crystal; space group; theory; result
Ca2 Ni9 Sb9 Sr1; P-421m; ML-r2SCAN; estimated band gap 0.00 eV
Cd3BeO4; Pmn21; ML-r2SCAN; modulus of elasticity in shear 30.7 GPa